Surrogate-model predictions

Calculations on P63/mmc Tl(0001) on R-3m KSmS2(0001) with ML-predicted r2SCAN+rVV10 (remark: this method failed a lab check: work of separation) yield a work of separation of 0.33 J/m².
With ML-predicted r2SCAN+rVV10, we obtain for cubic Ir₃Ge₇(110)/hexagonal cobalt(101̄1) a work of separation of 3.42 J/m².